Surrogate-model predictions for known or invented materials (not first-principles results):

Within ML-r²SCAN, Ag2In2Se3S (space group C2) is found to have a largest longitudinal e of 0.35 C/m².
Within ML-r2SCAN+rVV10, Pnma Ca2GeO4(101) on Ia-3 In2O3(100) is found to have a shortest distance across of 2.06 Å.
Within ML-r²SCAN, Si6Ir3Rh4Au (space group Pmmn) is found to have a hydrostatic bulk modulus of 228 GPa.
Within ML-r²SCAN, V8Fe9Pd6Pt8 (space group P63/mmc) is found to have a states at the Fermi level of 0.657 per eV per atom.
Within ML-r²SCAN, Sr3Zn2Bi2 (space group P2/m) is found to have a density of 5.94 g/cm³.
Within ML-r2SCAN + SOC, Rb2CsBiBr6 (space group P21/c) is found to have a conduction spin splitting coefficient α of 0.0000 eV Å.
Within ML-r²SCAN, Pr6IrCa2 (space group P-62m) is found to have a resistivity times mean free path of 30.3 ×10⁻¹⁶ Ω m².
Within ML-r²SCAN, ZrNbPt6 (space group Pc) is found to have a density of 17.7 g/cm³.